Learned estimates of DFT results for known or invented materials (not calculations):

When Al3 Cd2 H15 Zn1 in C2/m, No. 12 is calculated with ML-r2SCAN shifted to the HSE06 gap, the long-wavelength refractive-index anisotropy is 0.072.

When As2 Ba1 Cs2 Mg1 in Ibam, No. 72 is calculated with ML-r2SCAN+rVV10 shifted to the HSE06 gap, the long-wavelength refractive-index anisotropy is 0.109.